1. La2Ga2Ni (Pm-3m): ML-r2SCAN meta-GGA Debye temperature from the mean lattice vibrational frequency 214 K
2. MgHfTeO6 (P-31c): ML-r2SCAN meta-GGA Debye temperature from the mean lattice vibrational frequency 746 K